## Ca2RhAg in No. 123
ML-r2SCAN results
plasma frequency: 4.23 eV

## CaCo2Sn2 in No. 8, (20-1) slab
ML-r2SCAN results
work function: 3.28 eV

## ZnO–In2O3–Al2O3 glass (56.1 mol% ZnO, 28.1 mol% In2O3, 15.8 mol% Al2O3)
ML-r2SCAN+rVV10 results
remark: a learned potential made the glass
formation energy: -2.03 eV/atom

## Mg2Cu in Fddd, (112) surface
ML-r2SCAN results
work function: 3.83 eV

## Nd3Si6N11 in No. 100
ML-r2SCAN results
static dielectric constant: 13.0

## Cr2GaC in No. 194
ML-r2SCAN, quasi-harmonic to first order results
mean linear thermal expansion at 300 K by r2SCAN: 9.5 10⁻⁶/K

## In (110)/CdCl2 (0001) stack
ML-r2SCAN+rVV10 results
remark: this method failed a lab check
work of separation: 0.21 J/m²

## Si0.45Al0.34Sr0.16Ti0.05O0.94N0.49 glass
ML-r2SCAN results
remark: a learned potential made the glass
estimated gap with tail states: 2.64 eV

## SmZnPt in No. 194
ML-r2SCAN results
bulk modulus: 103 GPa

## La10MgSc2Ag4C5 in No. 65
ML-r2SCAN results
remark: without LO-TO splitting
highest zone-center phonon frequency: 493 cm⁻¹

## TiSb2/Ge (110) stack
ML-r2SCAN with HSE06 band edges results
remark: this method failed a lab check
electron barrier: 0.56 eV

## Ba2Mg10Se5S7 in No. 88, point defect Mg_i
ML-DD-RSH-CAM results
remark: further charges may be stable
transition level above valence band (+1/0): 3.82 eV

## K3BiO in No. 11
ML-r2SCAN and r2SCAN+rVV10 results
electronic permittivity: 5.21

## Al3Au2In in No. 123
ML-r2SCAN results
bulk modulus: 96 GPa

## NbNi3/ZnO (000-1) stack
ML-r2SCAN results
interface energy: 0.56 J/m²

## LaY0.75Ga0.25O3/CaSnO3 interface (substrate: KTaO3(001))
an ML model of a dielectric-dependent hybrid + spin-orbit coupling results
remark: this method failed a lab check
electron barrier from the first layer into the second: -2.51 eV

## Mn2PtZn in No. 99
ML-r2SCAN results
estimated band gap: 0.00 eV

## bilayer MnCl2
ML-r2SCAN+rVV10 results
remark: this method failed a lab check
work of separation: 0.188 J/m²

## CdTe0.375Se0.625/MgS0.0625Se0.375Te0.5625 interface (substrate: GaSb(001))
ML-HSE06 + spin-orbit coupling results
remark: this method failed a lab check
hole barrier from the first layer into the second: 0.51 eV

## Au11Ge6 in No. 38, (101) slab
ML-r2SCAN results
surface energy: 0.58 J/m²

## a-SiO2/(Mo,Gd)Ox/a-HfO2 (Mo:Gd = 50:50 in the interlayer)
ML-r2SCAN results
remark: a learned potential made the glass; this method failed a lab check; the HfO2 is largely crystalline
threshold shift: -0.274 V

## K2O–GeO2–SnO2–In2O3 glass (18.7 mol% K2O, 37.3 mol% GeO2, 29.3 mol% SnO2, 14.7 mol% In2O3)
ML-r2SCAN results
remark: a learned potential made the glass
static dielectric constant: 10.6

## RhO2 on CdSe(0001)
ML-r2SCAN results
interface energy: -0.03 J/m²

## V3Sn2 in No. 62
ML-PBEsol results
shear modulus: 64 GPa

## Zr3Pd/a-Al2O3 gate stack
ML-r2SCAN results
remark: a learned potential made the glass; this method failed a lab check
effective work function: 3.73 eV

## Y3InSe6 in No. 146, point defect In_Se
ML-DD-RSH-CAM results
remark: further charges may be stable
transition level above valence band (+1/0): 2.14 eV

## CsAt in No. 221
ML-r2SCAN+rVV10 results
bulk modulus: 13.8 GPa

## TiSi2 in No. 139, (101) slab
an ML model of the study of adsorption in HSE06+D4 (starting from r2SCAN's structures) results
adsorption energy of N by HSE06+D4: -1.12 eV

## YScS3 in No. 70, point defect Fe_Sc
an ML model of the study of a defect (r2SCAN, against HSE06's band edges, with one trapped carrier's self-interaction removed) results
remark: further charges may be stable
defect's formation energy in mid-gap, under the growth that favours it: 0.86 eV

## CoAl (110)/cubic La2O3 (110) stack
ML-r2SCAN+rVV10 results
remark: this method failed a lab check
work of separation: 1.12 J/m²

## Ta6H16I2N2O3 in P21
ML-r2SCAN+rVV10 results
bulk modulus: 39.3 GPa

## Ca3Bi2Se6 in R-3m, (0001) surface
ML-r2SCAN+rVV10 results
ionization potential: 6.33 eV